Surrogate-model predictions

orthorhombic Si2N2O (Cmc2_1), Au hopping between interstitial positions, neutral by surrogate HSE06 hybrid DFT -> migration barrier 0.54 eV
ordered zinc-blende Si0.5Ge0.5 (F-43m), Ag hopping between interstitial positions, neutral by surrogate HSE06 hybrid DFT -> migration barrier 0.5 eV
3C-SiC (F-43m), vacancy-assisted diffusion of substitutional N on C sites, -2 charge state by ML-estimated r2SCAN meta-GGA -> migration barrier 3.77 eV
wurtzite GaN (P6_3mc), Cr hopping between interstitial positions, +1 charge state by ML-estimated r2SCAN meta-GGA -> migration barrier 1.42 eV
Pt (Fm-3m), H migration by the interstitial mechanism, fcc by estimated r2SCAN meta-GGA -> migration barrier 0.54 eV
LaAlO3 (R-3c), Co migration by the interstitial mechanism, rhombohedral, charge +3 by estimated HSE06 hybrid DFT -> migration barrier 2.53 eV
zircon-type HfSiO4 (I4_1/amd), Mn hopping between interstitial positions, +4 charge state by ML-r2SCAN meta-GGA -> migration barrier 1.07 eV
zinc-blende GaP (F-43m), vacancy-assisted diffusion of substitutional F on P sites, -1 charge state by surrogate HSE06 hybrid DFT -> migration barrier 2.72 eV
wurtzite BeO (P6_3mc), vacancy-assisted diffusion of substitutional S on O sites, +2 charge state by surrogate r2SCAN meta-GGA -> migration barrier 2.62 eV
hexagonal La2O3 (P-3m1), vacancy-assisted diffusion of substitutional C on O sites, -2 charge state by ML-HSE06 hybrid DFT -> migration barrier 2.14 eV
ZnTe (F-43m), Sr migration by the vacancy mechanism, zinc-blende, on Zn's site, paired with a vacancy of Zn, charge -2 by ML-estimated r2SCAN meta-GGA -> migration barrier 1.7 eV
C54 TiSi2 (Fddd), vacancy-assisted diffusion of substitutional Mg on Ti sites by ML-predicted r2SCAN meta-GGA -> migration barrier 3.77 eV